Learned estimates of DFT results for real and hypothetical materials

ML-HSE06+SOC run on GaAs₁₋ₓSbₓ (x = 0.625)/In₀.₂₅Al₀.₅₆₂₅Ga₀.₁₈₇₅As₀.₅₆₂₅Sb₀.₄₃₇₅ heterostructure, strained to InAs (001) (remark: this method failed a lab check) finished: valence band offset (first layer relative to the second layer) = 0.39 eV
ML-HSE06+SOC run on In₀.₀₆₂₅Al₀.₉₃₇₅As₀.₂₅Sb₀.₇₅/InP heterostructure, strained to InP (001) (remark: this method failed a lab check) finished: valence band offset (first layer relative to the second layer) = 0.77 eV
ML-HSE06+SOC run on InₓGa₁₋ₓAs (x = 0.9375)/InₓGa₁₋ₓSb (x = 0.375) heterostructure, strained to GaSb (001) (remark: this method failed a lab check) finished: valence band offset (first layer relative to the second layer) = -0.69 eV
ML-HSE06+SOC run on InₓGa₁₋ₓAs (x = 0.4375)/AlAs₁₋ₓSbₓ (x = 0.625) heterostructure, strained to In₀.₇₅Al₀.₂₅As (001) (remark: this method failed a lab check) finished: valence band offset (first layer relative to the second layer) = 0.07 eV